In0.625Ga0.375As0.6875P0.3125/InP on InP(110)
functional: ML-HSE06 + SOC
remark: this method failed a lab check
hole barrier from the first layer into the second: 0.35 eV

molybdenum actinium oxide (MoAc2O6) [Pbcm], (100) facet
functional: ML-r2SCAN+U+rVV10
ionization potential: 6.04 eV

junction between β-(AlxGa1−x)2O3 (x = 0.75) and β-(AlxGa1−x)2O3 (x = 0.625), (001) orientation, at the in-plane lattice constant of β-In0.5Ga1.5O3
functional: an ML model of a dielectric-dependent hybrid + SOC
remark: this method failed a lab check
hole barrier from the first layer into the second: -0.06 eV

platinum(100)/molybdenum diselenide monolayer contact
functional: ML-r2SCAN+rVV10 with HSE06 band edges
remark: this method failed a lab check
electron barrier: 0.99 eV

NaTi2Al20 intermetallic [Fd-3m], V_{Ti}⁰, under titanium-rich conditions
functional: ML-r2SCAN
formation energy: 2.54 eV

melt-quenched amorphous In0.43Sn0.37Si0.16Hf0.04O1.785
functional: ML-r2SCAN+rVV10
remark: a learned potential made the glass
Young's modulus: 108 GPa

rubidium oxide (110) covered by aluminum nitride (0001)A
functional: ML-r2SCAN+rVV10 with HSE06 band edges
valence offset (film less substrate): -0.59 eV

Mg8Be3ZnCd4Te16 [I212121]
functional: ML-r2SCAN+rVV10
mean lattice thermal conductivity with one isotope of each element at 300 K by the Boltzmann equation in r2SCAN: 4.6 W/(m K)

Ge3Te2 [P-3m1]
functional: ML-HSE06
estimated band gap: 0.00 eV

Ca3P2Te6 [R-3c]
functional: ML-r2SCAN
formation energy: -0.92 eV per atom

melt-quenched amorphous Si0.75Na0.16Al0.09O1.715
functional: ML-r2SCAN
remark: a learned potential made the glass
static dielectric constant: 4.81

P42/mnm SnO2(100) on Pm-3m BaSnO3(100), fit 2
functional: ML-r2SCAN+rVV10 with HSE06 band edges
valence offset (film less substrate): -0.41 eV

amorphous Er0.5Y0.5O1.29N0.14 on 4H-SiC
functional: ML-r2SCAN with hybrid band edges
remark: a learned potential made the glass; this method failed a lab check; 4f levels left out
electron barrier: -0.06 eV

junction between β-AlInxGa1−xO3 (x = 0.25) and β-(AlxGa1−x)2O3 (x = 0.75), (−201) orientation, at the in-plane lattice constant of β-Ga2O3
functional: an ML model of a dielectric-dependent hybrid + SOC
remark: this method failed a lab check
hole barrier from the first layer into the second: 0.33 eV

strontium calcium oxide (SrCa2O3) [P-3m1], (01-11) facet
functional: ML-r2SCAN
surface energy: 0.93 J/m²

pentaniobium trisilicide deposited on germanium(110)
functional: ML-r2SCAN with HSE06 band edges
remark: this method failed a lab check
electron barrier: 0.51 eV